amorphous Ge12Sb14Se74 | ML-r2SCAN+rVV10 (remark: a learned potential made the glass) | formation energy E_f: -0.10 eV per atom
amorphous Hf61Si28Al11 oxide | ML-r2SCAN+rVV10 (remark: a learned potential made the glass) | formation energy E_f: -3.43 eV per atom